Estimates, from a fitted model

Columns: ML-estimated formation energy [eV/atom]; ML-estimated Debye characteristic temperature [K]; ML-estimated melting temperature T_m [kelvin]; ML-estimated Young modulus [GPa]
Eu3 Ge1 S1 (#62) = -1.42 217 1587 63
CFeH$_2$KO$_5$ = -1.57 390 842 57
La2 Sr1 = -0.01 146 1062 27
mercurous hydride = 0.18 113 349 21
Ag1 Ni1 S2 = -0.30 232 1041 59
C1 Ni1 S3 = -0.22 307 986 61
PrCr2 = 0.15 222 1330 59
Cu3 F15 Mg1 Rb7 = -2.75 272 1009 47
Br2 Cl3 Na3 Sr1 = -2.26 227 907 30
Li7 Sb2 = -0.68 372 1265 61
tribarium diarsenide = -1.24 175 1597 40
Nb3 Zn1 = -0.05 276 1758 130
Sc4As3 = -1.35 355 2156 130
Cu$_{1.96}$Se$_{0.06}$S$_{0.94}$ = -0.27 249 1313 60
Cl1 H2 = -0.34 171 141 7.2
O7 Pt16 = -0.14 224 1437 130
CsK6Pd3Cl13 = -1.69 180 761 19
Eu1 La2 O4 = -3.59 335 2165 120
lithium tetrahydrogallate = -0.14 294 341 18
Ag2 Cr1 Li2 O5 = -1.45 291 933 52
Li$_{0.9}$Sn$_{1.1}$ = -0.30 246 716 48
Dy$_{0.04}$Gd$_{0.96}$Cu = -0.18 232 1143 78
Mn2 S5 Sb2 = -0.62 231 1033 47
Nd3 O12 P5 (#217) = -2.83 375 1302 80
Ba1 Nb2 = 0.17 162 1433 50
B12 C2 Ce1 Er2 = -0.59 637 2657 290
hafnium(II) oxide = -2.80 419 2887 310
ReH4Se4N = -0.21 168 583 20
B1 Na3 S2 Se1 = -1.06 241 834 27
BiSeF$_{0.9}$Br$_{0.1}$ = -1.19 167 889 44
Cu3 Fe1 Ge9 Nd4 = -0.60 313 1304 130
P3 Zr1 (#139) = -0.84 475 1577 160